Surrogate-model predictions

crystal, case, functional, remark, (2+/+) level relative to the valence band maximum [eV]
β-Ga2O3, C–C complex (C_Ga–C_i), surrogate DFT-HSE06, shallow levels aren't counted, 2.51